Machine-learning estimates, not calculations

zinc-blende SiC, N_C-Kᵢ; surrogate HSE06 (remark: shallow levels aren't counted); ε(2+/0) − E_v: 2.05 eV
HfO₂ in Pca2₁, orthorhombic, Be_Hf-Oᵢ; ML-predicted HSE06 (remark: shallow levels aren't counted); ε(2-/4-) − E_v: 2.81 eV